Within ML-r²SCAN with HSE06 band edges, a Se_{P} center in CuSi2P3 (space group Cc) (remark: further charges may be stable) is found to have a trap level Et − Ev (+/0) of 0.94 eV.
Pt(100) deposited on NbSb2(10-1) was studied in ML-r²SCAN+rVV10 (remark: this method failed a lab check), where its ideal work of separation (W_sep) equals 2.89 J/m2.
Within ML-r²SCAN with HSE06 band edges, RhBi on Si(111), with segregated S (remark: this method failed a lab check) is found to have an n-type Schottky barrier height of 0.49 eV.
HfVBO6 (space group P-31c) was studied in ML-r2SCAN, where its shear modulus G equals 105 GPa.
Within ML-HSE06, SrHfSnS5 (space group Cmc21) is found to have a predicted bandgap of 1.66 eV.
Within ML-r²SCAN+rVV10, Al8Zn4Si3GeP16 (space group Pmn21) is found to have a formation energy of -0.53 eV per atom.
Sr2SnO4 (space group P21/c) was studied in ML-r2SCAN, where its isotope-pure κph at room temperature, averaged over directions (BTE, r2SCAN) equals 1.81 W/m-K.
Within ML-HSE06, a Tm_{Ca} center in ordered Sr0.5Ca0.5Se (space group P4/nmm) (remark: further charges may be stable; 4f levels left out) is found to have a trap level Et − Ev (+/0) of 3.00 eV.
Os2Al2Si (space group I4/mmm) was studied in ML-r2SCAN, where its shear modulus G equals 144 GPa.
Within ML-r2SCAN, Y3AlPd7Pt6Pb8 (space group R3m) is found to have a plasma energy of 3.39 eV.
Within ML-HSE06, a Cl_{O} center in Zn4V2O9 (space group P21) (remark: further charges may be stable) is found to have a trap level Et − Ev (+/0) of 2.52 eV.
Within ML-r²SCAN+rVV10, InSb(110) deposited on Ru(10-11), fit 4 (remark: this method failed a lab check) is found to have an ideal work of separation (W_sep) of 2.68 J/m2.
glassy Hf0.9Al0.1O1.323N0.418 was studied in ML-r²SCAN with HSE06's shift (remark: a learned potential made the glass; this method failed a lab check), where its predicted Tauc gap equals 3.87 eV.
the junction between InAs and HgMgS (Hg content 62.5%) on InP(001) was studied in ML-HSE06 with spin–orbit coupling (remark: this method failed a lab check), where its VBO (InAs − Hg0.625Mg0.375S) equals 1.16 eV.
A Cu_{Rh} center in In4BiRhSe9 (space group P-1) was studied in ML-HSE06 (remark: further charges may be stable), where its trap level Et − Ev (0/-) equals 0.31 eV.
A Vac_{O} center in Hf3GeO8 (space group I-42m) was studied in ML-r²SCAN with HSE06 band edges (remark: further charges may be stable), where its trap level Et − Ev (0/-) equals 5.42 eV.